* Na4U3HfN8 (R-3m): ML-r2SCAN electron band mass 7.4 m0
* BiSr2H (P-1): ML-r2SCAN electron band mass 0.59 m0